Surrogate-model predictions

| Compound | Theory | Remark | Result |
|---|---|---|---|
| valentinite-structured Sb₂O₃ (100)–Be (0001) interface | ML-predicted r2SCAN+rVV10 | this method failed a lab check: a work of adhesion's change between two substrates | interfacial cleavage energy 0.25 J/m² |
| tetragonal Rb₂CaH₄ (001) with a cubic CsHgF₃ (110) overlayer | ML-predicted r2SCAN+rVV10 | - | work of separation (WoS) 0.33 J/m² |
| rock-salt NdTe (100) with an orthorhombic CoB (110) overlayer | ML-predicted r2SCAN+rVV10 | - | work of separation (WoS) 2.32 J/m² |
| pyrochlore Lu₂Sn₂O₇ (110) with a rhombohedral KHoS₂ (0001) overlayer | ML-predicted r2SCAN+rVV10 | - | work of separation (WoS) 0.69 J/m² |
| trigonal PtSe₂ (0001) with a cubic RuAl (111) overlayer | ML-predicted r2SCAN+rVV10 | - | work of separation (WoS) 1.9 J/m² |
| tetragonal Nb₃Si (100) with a bcc Li (110) overlayer | ML-predicted r2SCAN+rVV10 | - | work of separation (WoS) 1.91 J/m² |
| trigonal ZrTe₂ (0001) with a tetragonal TiAl (110) overlayer | ML-predicted r2SCAN+rVV10 | - | work of separation (WoS) 1.05 J/m² |
| I4/mcm Mo2B(211) on Fm-3m Th(100) | ML-predicted r2SCAN+rVV10 | - | work of separation (WoS) 3.48 J/m² |
| hexagonal NiSb (101̄0) with a tetragonal TiAl (110) overlayer | ML-predicted r2SCAN+rVV10 | - | work of separation (WoS) 2.08 J/m² |
| rhombohedral PdCoO₂ (011̄2) with a fcc Pt (111) overlayer | ML-predicted r2SCAN+rVV10 | - | work of separation (WoS) 2.25 J/m² |
| β-Ta₂N (101̄0) with a cubic LaZn (110) overlayer | ML-predicted r2SCAN+rVV10 | - | work of separation (WoS) 3.12 J/m² |
| orthorhombic Si₂N₂O (100) with a monoclinic Nb₆C₅ (021) overlayer | ML-predicted r2SCAN+rVV10 | this method failed a lab check: work of separation | work of separation (WoS) 2.49 J/m² |
| monoclinic Cu₂SnS₃ (010) with an orthorhombic Sb₂S₃ (101) overlayer | ML-predicted r2SCAN+rVV10 | - | work of separation (WoS) 0.4 J/m² |
| tetragonal Hf₃Si₂ (100) with a TiSi₂ (010) [Cmcm] overlayer | ML-predicted r2SCAN+rVV10 | - | work of separation (WoS) 4.26 J/m² |
| hexagonal CdS (101̄0) with an orthorhombic NiSi (001) overlayer | ML-predicted r2SCAN+rVV10 | this method failed a lab check: work of separation | work of separation (WoS) 1.05 J/m² |
| P-6m2 NbN(10-11) on C2/m Pt3Si(10-1) | ML-predicted r2SCAN+rVV10 | - | work of separation (WoS) 4.18 J/m² |
| R-3 BaSnF6(01-12) on Cmc21 K2Se3(110) | ML-predicted r2SCAN+rVV10 | - | work of separation (WoS) 0.57 J/m² |
| cubic Nb₃Pt (111) with a trigonal Sb₂Te (0001) overlayer | ML-predicted r2SCAN+rVV10 | - | work of separation (WoS) 2.88 J/m² |
| orthorhombic LaGaO₃ (001) with a cubic ScAuSn (110) overlayer | ML-predicted r2SCAN+rVV10 | - | work of separation (WoS) 1.63 J/m² |
| hexagonal YGa₂ (0001) with a β-W (111) overlayer | ML-predicted r2SCAN+rVV10 | - | work of separation (WoS) 4.32 J/m² |
| tetragonal TaAs (103) with a cubic TmAu (100) overlayer | ML-predicted r2SCAN+rVV10 | - | work of separation (WoS) 2.76 J/m² |
| rock salt-structured NaCl (001)–Al (001) interface | ML-predicted r2SCAN+rVV10 | this method failed a lab check: a work of adhesion's change between two substrates | interfacial cleavage energy 0.27 J/m² |
| Pnma Ir2Si(010) on R-3c NdAlO3(10-14) | ML-predicted r2SCAN+rVV10 | this method failed a lab check: work of separation | work of separation (WoS) 1.65 J/m² |
| ζ-Fe2N-structured Mo₂C (111)–Ti (0001) interface | ML-predicted r2SCAN+rVV10 | this method has passed no lab check, and failed one on pairs that react | interfacial cleavage energy 4.9 J/m² |
| tetragonal SrS₂ (001) with a tetragonal Ba₂ZnN₂ (001) overlayer | ML-predicted r2SCAN+rVV10 | - | work of separation (WoS) 0.69 J/m² |
| tetragonal Sn (110) with a D022 NbGa₃ (001) overlayer | ML-predicted r2SCAN+rVV10 | - | work of separation (WoS) 1.87 J/m² |
| tetragonal MnF₂ (100) with a cubic GaP (110) overlayer | ML-predicted r2SCAN+rVV10 | - | work of separation (WoS) 0.55 J/m² |
| rock-salt InTe (110) with a hexagonal Mn₅Ge₃ (101̄0) overlayer | ML-predicted r2SCAN+rVV10 | - | work of separation (WoS) 1.32 J/m² |
| rhombohedral RbHoSe₂ (101̄4) with a hexagonal Tm (0001) overlayer | ML-predicted r2SCAN+rVV10 | this method failed a lab check: work of separation | work of separation (WoS) 1.43 J/m² |
| C2/m TiO(20-1) on P-3m1 NiTe2(0001) | ML-predicted r2SCAN+rVV10 | - | work of separation (WoS) 1.61 J/m² |
| cubic KZnF₃ (110) with a hexagonal SrIn₂P₂ (101̄0) overlayer | ML-predicted r2SCAN+rVV10 | - | work of separation (WoS) 0.42 J/m² |
| CrB-type NiB (111) with an orthorhombic Ti₃B₄ (001) overlayer | ML-predicted r2SCAN+rVV10 | - | work of separation (WoS) 4.69 J/m² |